AgZnPS$_{4}$ (231) (#82), from the bulk band edges by ML-r2SCAN+rVV10 → ionization potential 6.39 eV
Ba$_{5}$Mg$_{4}$Zn$_{4}$ intermetallic (#87), pair of Zn_Ba and Ba_Zn antisite defects, charge: 0 by ML-r2SCAN → energy to exchange two nearby atoms 1.65 eV
SrCuZr$_{4}$O$_{10}$ (strontium copper zirconium oxide) (#130), Sr vacancy migration, ion charge: 2, path: the easiest by ML-r2SCAN on a learned potential's paths → migration barrier 3.69 eV
FeAg (P4/mmm), (201) surface by ML-r2SCAN → surface energy 1.40 J/m2
GaV$_{2}$ intermetallic (#164), (10$\bar{1}$3)-oriented surface by ML-r2SCAN → work function 4.22 eV
Bi$_{14}$O$_{20}$(SeO$_{4}$) (#8) by ML-HSE06 → estimated band gap 3.61 eV
Hf$_{2}$Al$_{4}$C$_{5}$ (hafnium aluminum carbide) (#166), (10$\bar{1}$1)-oriented surface by an ML model of the study of adsorption in HSE06 (starting from r2SCAN's structures) → adsorption energy of OH by HSE06 -1.15 eV
Sc$_{12}$Cu$_{5}$Bi intermetallic (#71), pair of Sc_Cu and Cu_Sc antisite defects, charge: 0 by ML-r2SCAN → energy to exchange two nearby atoms 1.57 eV
Re(0001)/LaAlO$_{3}$(10$\bar{1}$4) interface by ML-r2SCAN+rVV10 (remark: this method failed a lab check) → work of separation 1.49 J/m²
amorphous SiO$_{2}$/HfO$_{2}$ interface modified by an oxide layer of 75 at.% Al and 25 at.% Ba on a cation basis by ML-r2SCAN (remark: a learned potential made the glass; this method failed a lab check; the HfO2 is largely crystalline) → threshold shift -0.402 V
Cmcm Sr2Ta2O7(010) on Fm-3m BaSe(100) by ML-r2SCAN+rVV10 with HSE06 band edges → valence offset (film less substrate) -2.65 eV
SnBi2 (P4mm) by ML-r2SCAN+rVV10 → formation energy 0.09 eV/atom
HfSi$_{3}$ gate on a-SiO$_{2}$ by ML-r2SCAN (remark: a learned potential made the glass; this method failed a lab check) → effective work function 4.24 eV
melt-quenched amorphous Si$_{0.87}$Sr$_{0.13}$O$_{1.87}$ by ML-r2SCAN (remark: a learned potential made the glass) → estimated gap with tail states 4.43 eV
Mg3Bi2 (P42/nmc) by ML-r2SCAN → shear modulus 17.6 GPa
TbPtP (P-6m2) by ML-r2SCAN → bulk modulus 141 GPa